# Surrogate-model predictions for possibly hypothetical materials (not first-principles results)

According to ML-r2SCAN meta-GGA, CaMg14CuAg2 [P213] has a Debye temp. of 353 K.
According to ML-r2SCAN meta-GGA, Y6SeS12 [#148] has a spacing of the two lowest CBs of 0.99 eV.
According to ML-r2SCAN shifted to the HSE06 gap, TiCaO3 [#62] has an optical anisotropy Δn (589 nm) of 0.0102.
According to ML-r2SCAN meta-GGA, Sn2B2O5 [P1] has an inverse volume compressibility of 41 GPa.